Sm6BeI12 (R-3, rhombohedral), neutral Vac_I, I-rich
functional: ML-r2SCAN+rVV10
formation enthalpy: 3.36 eV

CaBa4O5 (I4/m), neutral O vacancy, O-rich
functional: ML-DFT-r2SCAN
formation enthalpy: 5.95 eV

HfZrNbAu (P4mm, tetragonal), neutral Vac_Nb, Nb-rich
functional: ML-DFT-r2SCAN
formation enthalpy: 2.11 eV

K3NaPt2O6 (C2/m, monoclinic), neutral Vac_Pt, Pt-rich
functional: ML-DFT-r2SCAN
formation enthalpy: 4.21 eV

Y3Rh4As4 (Immm, orthorhombic), neutral Vac_Rh, Rh-rich
functional: ML-DFT-r2SCAN
formation enthalpy: 0.87 eV

LiV4O10 (P1, triclinic), neutral Va_O, O-rich
functional: ML-r2SCAN+U
formation enthalpy: 1.69 eV

Sr3Au9Sn2 (Immm, orthorhombic), neutral Vac_Au, Au-rich
functional: ML-DFT-r2SCAN
formation enthalpy: 0.50 eV

La2H2TeS (P-3m1), neutral H vacancy, H-rich
functional: ML-DFT-r2SCAN
formation enthalpy: 1.73 eV

Ba4Pr2Cu6O13 (Fmmm, orthorhombic), neutral Vac_Cu, Cu-rich
functional: ML-DFT-r2SCAN
formation enthalpy: 1.65 eV

SrZr2Ga2O8 (Pmmm), neutral O vacancy, O-rich
functional: ML-DFT-r2SCAN
formation enthalpy: 4.51 eV

Pd2SnS3 (Cc, monoclinic), neutral Vac_Pd, Pd-rich
functional: ML-DFT-r2SCAN
formation enthalpy: 1.05 eV

Sr2AgO3 (Immm, orthorhombic), neutral Vac_O, O-rich
functional: ML-r2SCAN+rVV10
formation enthalpy: 1.87 eV

TiTa6W5 (Amm2, orthorhombic), neutral Vac_Ti, Ti-rich
functional: ML-DFT-r2SCAN
formation enthalpy: 3.30 eV

Ni10O9(OH)2 (P-3m1, trigonal), neutral Vac_O, O-rich
functional: ML-r2SCAN+U
formation enthalpy: 3.99 eV

Ti2(SO4)3 (P-1, triclinic), neutral Vac_O, O-rich
functional: ML-r2SCAN+U
formation enthalpy: 2.79 eV

Ti4NbCN4 (P6_3/mmc, hexagonal), neutral Vac_Ti, Ti-rich
functional: ML-DFT-r2SCAN
formation enthalpy: 3.18 eV

Lu5Pd4Si6 (C2/m, monoclinic), neutral Vac_Pd, Pd-rich
functional: ML-DFT-r2SCAN
formation enthalpy: 2.46 eV

Lu2HfIn9 (P4/mmm, tetragonal), neutral Vac_In, In-rich
functional: ML-DFT-r2SCAN
formation enthalpy: 0.32 eV

NbPt8 (I4/mmm, tetragonal), neutral Vac_Nb, Nb-rich
functional: ML-DFT-r2SCAN
formation enthalpy: 4.51 eV

K3YSi2O7 (P6_3/mcm, hexagonal), neutral Vac_O, O-rich
functional: ML-DFT-r2SCAN
formation enthalpy: 6.21 eV

PdIn4 (I4/mmm, tetragonal), neutral Vac_Pd, Pd-rich
functional: ML-DFT-r2SCAN
formation enthalpy: 1.41 eV

InSbF4 (Pnma, orthorhombic), neutral Vac_F, F-rich
functional: ML-DFT-r2SCAN
formation enthalpy: 4.48 eV

Na3YIn2S6 (C2/m, monoclinic), neutral Vac_S, S-rich
functional: ML-r2SCAN+rVV10
formation enthalpy: 3.38 eV

K2WO4 (Pnma, orthorhombic), neutral Vac_W, W-rich
functional: ML-DFT-r2SCAN
formation enthalpy: 12.18 eV